Properties predicted by machine learning for real and hypothetical materials.

ML-HSE06 hybrid DFT run on K2GeCl2F4 [I4/mmm] finished: estimated minimum vertical band gap in the presence of SOC = 6.4 eV
ML-HSE06 hybrid DFT run on Bi2Pb2K3Rb [Pm] finished: estimated minimum vertical band gap in the presence of SOC = 0.3 eV
ML-r2SCAN+rVV10 run on GaCsBr4 [C2/c] finished: estimated minimum vertical band gap in the presence of SOC = 4.0 eV
ML-HSE06 hybrid DFT run on SnCl4 [P21/c] finished: estimated minimum vertical band gap in the presence of SOC = 4.7 eV
ML-r2SCAN meta-GGA run on MoZn2O5 [P21/m] finished: estimated minimum vertical band gap in the presence of SOC = 2.9 eV
ML-HSE06 hybrid DFT run on AgInSnTe4 [I-4] finished: estimated minimum vertical band gap in the presence of SOC = 1.1 eV
ML-HSE06 hybrid DFT run on FrSbH2Cl8 [P-1] finished: estimated minimum vertical band gap in the presence of SOC = 3.3 eV
ML-r2SCAN+rVV10 run on Ba3GeTe4 [Pmn21] finished: estimated minimum vertical band gap in the presence of SOC = 1.9 eV
ML-r2SCAN meta-GGA run on Pt4NiCd3O8 [Pna21] finished: estimated minimum vertical band gap in the presence of SOC = 0.5 eV
ML-HSE06 hybrid DFT run on KRb2YCl6 [P21/c] finished: estimated minimum vertical band gap in the presence of SOC = 6.7 eV
ML-HSE06 hybrid DFT run on La3AgGeS7 [P63] finished: estimated minimum vertical band gap in the presence of SOC = 2.9 eV
ML-HSE06 hybrid DFT run on gamma-PbGe4O9 finished: estimated minimum vertical band gap in the presence of SOC = 5.1 eV
ML-GW (G0W0@r2SCAN) run on double perovskite ScCa2SbO6 finished: estimated minimum vertical band gap in the presence of SOC = 6.8 eV
ML-HSE06 hybrid DFT run on VNb2SbAs2O15 [P-1] finished: estimated minimum vertical band gap in the presence of SOC = 3.7 eV
ML-HSE06 hybrid DFT run on ZnK2Cl2F2 [Ama2] finished: estimated minimum vertical band gap in the presence of SOC = 6.2 eV
ML-r2SCAN meta-GGA run on SrCrO4 [P21/c] finished: estimated minimum vertical band gap in the presence of SOC = 3.2 eV
ML-HSE06 hybrid DFT run on Fe3CaBr8 [R3] finished: estimated minimum vertical band gap in the presence of SOC = 3.2 eV
ML-r2SCAN+rVV10 run on Sn3Ta4Cs4GeS20 [C2/m] finished: estimated minimum vertical band gap in the presence of SOC = 1.5 eV
ML-HSE06 hybrid DFT run on Ta3ScSr3N8 [R-3m] finished: estimated minimum vertical band gap in the presence of SOC = 0.9 eV
ML-HSE06 hybrid DFT run on Ac7YCl8O8 [P4/nmm] finished: estimated minimum vertical band gap in the presence of SOC = 5.4 eV
ML-GW (G0W0@r2SCAN) run on MgCdF4 [P21/c] finished: estimated minimum vertical band gap in the presence of SOC = 8.2 eV
ML-HSE06 hybrid DFT run on Ca2SnSe4 [P21/m] finished: estimated minimum vertical band gap in the presence of SOC = 1.8 eV
ML-r2SCAN+rVV10 run on GeF4 [Cmmm] finished: estimated minimum vertical band gap in the presence of SOC = 5.5 eV
ML-GW (G0W0@r2SCAN) run on Al32Ge15CS16 [P312] finished: estimated minimum vertical band gap in the presence of SOC = 2.0 eV
ML-HSE06 hybrid DFT run on ZrNaRbBr6 [P-31c] finished: estimated minimum vertical band gap in the presence of SOC = 4.0 eV
ML-HSE06 hybrid DFT run on CeAg2Na2Se4 [C2/m] finished: estimated minimum vertical band gap in the presence of SOC = 1.2 eV
ML-r2SCAN+rVV10 run on Bi2Au2K3Rb [Pm] finished: estimated minimum vertical band gap in the presence of SOC = 1.0 eV
ML-r2SCAN meta-GGA run on SnCa2Ba2O6 [C2] finished: estimated minimum vertical band gap in the presence of SOC = 3.8 eV
ML-HSE06 hybrid DFT run on MgPb3Cl8 [R-3m] finished: estimated minimum vertical band gap in the presence of SOC = 3.9 eV
ML-HSE06 hybrid DFT run on CaSr3Ge2 [Ibam] finished: estimated minimum vertical band gap in the presence of SOC = 0.7 eV
ML-HSE06 hybrid DFT run on Ta2ZnPtC6N10 [P1] finished: estimated minimum vertical band gap in the presence of SOC = 2.5 eV
ML-HSE06 hybrid DFT run on PbLi3F7 [Cm] finished: estimated minimum vertical band gap in the presence of SOC = 5.1 eV